# Surrogate-model predictions for possibly hypothetical materials (not simulated directly)

When Ag2CdSiTe3S (Cm, monoclinic) is calculated with ML-r2SCAN+rVV10, the hole effective mass is 0.56 m0.
When RbCu3Se2 (C2, monoclinic) is calculated with ML-r2SCAN+rVV10, the hole effective mass is 0.79 m0.
We ran ML-r²SCAN on RbGa3(SO3)2F6 (P63mc) and found that its hole effective mass is 14.0 m0.
We ran ML-r²SCAN on Lu15UW7SbO48 (P1, triclinic) and found that its hole effective mass is 15.8 m0.
We ran ML-r2SCAN+rVV10 on Mg12Hg3SbS17 (Pbcm, orthorhombic) and found that its hole effective mass is 3.5 m0.
When Ba15Ca5Ge8Te8 (Cc, monoclinic) is calculated with ML-r2SCAN+rVV10, the hole effective mass is 3.6 m0.
When C9H12CuN4O4 (P2_1/c, monoclinic) is calculated with ML-r2SCAN+rVV10, the hole effective mass is 14.8 m0.
When CsAuThTe3 (Cmcm, orthorhombic) is calculated with ML-r2SCAN+rVV10, the hole effective mass is 0.58 m0.